# Machine-learning estimates for possibly hypothetical materials (not calculations)

ML-r2SCAN run on scandium gallium germanide (Sc3Ga4Ge2) (space group P-62m) finished: plasmonic quality −ε1/ε2 at 633 nm = 0.03
ML-r2SCAN run on PdCu6Mn (space group P-6m2) finished: plasmonic quality −ε1/ε2 at 633 nm = 0.52
ML-r2SCAN run on lanthanum tantalum iridium germanide (La2TaIr4Ge3) (space group P-4m2) finished: plasmonic quality −ε1/ε2 at 633 nm = 0.00
ML-r2SCAN run on barium platinum indium germanide (Ba2Pt2In3Ge) (space group Cm) finished: plasmonic quality −ε1/ε2 at 633 nm = 0.16
ML-r2SCAN run on nickel palladium sulfide (Ni2PdS4) (space group Fd-3m) finished: plasmonic quality −ε1/ε2 at 633 nm = 0.25
ML-r2SCAN run on Sc3MgPd2 intermetallic (space group Pmc2_1) finished: plasmonic quality −ε1/ε2 at 633 nm = 0.26
ML-r2SCAN run on Sr3Fe3Zn intermetallic (space group P-4m2) finished: plasmonic quality −ε1/ε2 at 633 nm = 0.23
ML-r2SCAN run on Ba3Ag9Zn2 intermetallic (space group Immm) finished: plasmonic quality −ε1/ε2 at 633 nm = 0.78
ML-r2SCAN run on NaPd4Si4 (space group I422) finished: plasmonic quality −ε1/ε2 at 633 nm = 0.01
ML-r2SCAN run on titanium ruthenium boride (TiRuB3) (space group R-3m) finished: plasmonic quality −ε1/ε2 at 633 nm = 0.04
ML-r2SCAN run on VMo3 intermetallic (space group Ima2) finished: plasmonic quality −ε1/ε2 at 633 nm = 0.04
ML-r2SCAN run on Ca3Mg43As7Ir14 (space group P-1) finished: plasmonic quality −ε1/ε2 at 633 nm = 0.07
ML-r2SCAN run on BaZn12 (space group I4/mmm) finished: plasmonic quality −ε1/ε2 at 633 nm = 0.62
ML-r2SCAN run on Sr2PtPd6 intermetallic (space group P-3m1) finished: plasmonic quality −ε1/ε2 at 633 nm = 0.27
ML-r2SCAN run on Y4Rh3Au (space group Pmm2) finished: plasmonic quality −ε1/ε2 at 633 nm = 0.11
ML-r2SCAN run on strontium rhodium silver germanide (SrRhAgGe) (space group P4/nmm) finished: plasmonic quality −ε1/ε2 at 633 nm = 0.33
ML-r2SCAN run on Au2Pt4Ga3Ru (space group P-4m2) finished: plasmonic quality −ε1/ε2 at 633 nm = 0.25
ML-r2SCAN run on SrLaAl intermetallic (space group Cmcm) finished: plasmonic quality −ε1/ε2 at 633 nm = 0.30
ML-r2SCAN run on BaCoIn6 intermetallic (space group P4/mmm) finished: plasmonic quality −ε1/ε2 at 633 nm = 0.05
ML-r2SCAN run on Ca2Ru4GaSn3 (space group P-4m2) finished: plasmonic quality −ε1/ε2 at 633 nm = 0.31
ML-r2SCAN run on Fe5Zn6V3MnTh2 (space group P6/mmm) finished: plasmonic quality −ε1/ε2 at 633 nm = 0.11
ML-r2SCAN run on Pd2Pt5P2 (space group P-1) finished: plasmonic quality −ε1/ε2 at 633 nm = 0.17
ML-r2SCAN run on Ba2Sr4Zr3 intermetallic (space group P-6m2) finished: plasmonic quality −ε1/ε2 at 633 nm = 0.31
ML-r2SCAN run on AlPd5 (space group Cmmm) finished: plasmonic quality −ε1/ε2 at 633 nm = 0.51
ML-r2SCAN run on Sc4Ag4Zn intermetallic (space group I4/mmm) finished: plasmonic quality −ε1/ε2 at 633 nm = 0.20
ML-r2SCAN run on YMg2InRh3 intermetallic (space group P3m1) finished: plasmonic quality −ε1/ε2 at 633 nm = 0.34
ML-r2SCAN run on magnesium lithium arsenide (Mg2Li3As) (space group P6_3/mmc) finished: plasmonic quality −ε1/ε2 at 633 nm = 0.12
ML-r2SCAN run on Mg3Pt2Zn (space group Pmc21) finished: plasmonic quality −ε1/ε2 at 633 nm = 1.01
ML-r2SCAN run on Y3Mg3Ir2Ti intermetallic (space group P-62m) finished: plasmonic quality −ε1/ε2 at 633 nm = 0.22
ML-r2SCAN run on nickel iridium germanide (NiIr2Ge6) (space group Immm) finished: plasmonic quality −ε1/ε2 at 633 nm = 0.20
ML-r2SCAN run on zinc antimonide (Zn2Sb) (space group C2/m) finished: plasmonic quality −ε1/ε2 at 633 nm = 0.44
ML-r2SCAN run on LaIn2GaAg2 intermetallic (space group Cmmm) finished: plasmonic quality −ε1/ε2 at 633 nm = 0.52